Surrogate-model predictions

Calculations on the Rh(111)–brookite-type TiO2(001) interface with ML-estimated r2SCAN+rVV10 (remark: this method failed a lab check: a work of adhesion's change between two substrates) yield an interfacial work of separation of 1.5 J/m^2. Calculations on rock-salt PaN(111) deposited on cubic LaZn(111) with ML-estimated r2SCAN+rVV10 yield an interfacial work of separation of 2.2 J/m^2. With ML-estimated r2SCAN+rVV10, we obtain for the CuZn(110)–baddeleyite-type HfO2(001) interface (remark: this method failed a lab check: a work of adhesion's change between two substrates) an interfacial work of separation of 0.9 J/m^2. Calculations on Chevrel-phase Mo3Te4(01-12) deposited on fcc Cu(110) with ML-estimated r2SCAN+rVV10 yield an interfacial work of separation of 1.3 J/m^2. Calculations on cubic GaN(100) deposited on tetragonal Sr2ZnN2(001) with ML-estimated r2SCAN+rVV10 yield an interfacial work of separation of 2.2 J/m^2. Calculations on orthorhombic Y3Ge5(011) deposited on orthorhombic Ir3Si4(100) with ML-estimated r2SCAN+rVV10 yield an interfacial work of separation of 2.5 J/m^2. Calculations on orthorhombic FeAl6(100) deposited on half-Heusler ZrCoBi(110) with ML-estimated r2SCAN+rVV10 (remark: this method failed a lab check: work of separation) yield an interfacial work of separation of 2.5 J/m^2. Calculations on hexagonal Sm(0001) deposited on rhombohedral Bi2Te3(0001) with ML-estimated r2SCAN+rVV10 (remark: this method failed a lab check: work of separation) yield an interfacial work of separation of 1.6 J/m^2. With ML-estimated r2SCAN+rVV10, we obtain for AlB2-type YbSi2(11-20) deposited on cubic Li2S(111) (remark: this method failed a lab check: work of separation) an interfacial work of separation of 0.9 J/m^2. With ML-estimated r2SCAN+rVV10, we obtain for cubic LaSn3(111) deposited on rhombohedral KErS2(0001) (remark: this method failed a lab check: work of separation) an interfacial work of separation of 0.3 J/m^2. Calculations on cubic K2O(110) deposited on monoclinic As2Se3(010) with ML-estimated r2SCAN+rVV10 yield an interfacial work of separation of 0.5 J/m^2. Calculations on orthorhombic HfTe5(021) deposited on MAX-phase Ti2GaN(0001) with ML-estimated r2SCAN+rVV10 yield an interfacial work of separation of 2.5 J/m^2. Calculations on tetragonal Bi2O2Se(112) deposited on orthorhombic BaGeO3(001) with ML-estimated r2SCAN+rVV10 yield an interfacial work of separation of 0.8 J/m^2. Calculations on α-Pt2Si(112) deposited on cubic AgBr(110) with ML-estimated r2SCAN+rVV10 (remark: this method failed a lab check: work of separation) yield an interfacial work of separation of 1.3 J/m^2. With ML-estimated r2SCAN+rVV10, we obtain for hexagonal TaB2(10-11) deposited on orthorhombic YF3(010) (remark: this method failed a lab check: work of separation) an interfacial work of separation of 0.6 J/m^2. Calculations on Fddd TiSi2(010) on Cmce CoGe2(110) with ML-estimated r2SCAN+rVV10 yield an interfacial work of separation of 3.2 J/m^2.